Predictions of a model fitted to DFT for materials that may not exist:

Q: What does ML-DFT-r2SCAN give for Ag3CuGa4S8 (P-1, no. 2)?
A: The polaron mass for holes is 1.6 m₀.

Q: What does ML-DFT-HSE06 give for a (001)-oriented surface of hafnium titanate (P-1, no. 2) (from the bulk band edges)?
A: The electron affinity (EA) is 3.8 eV.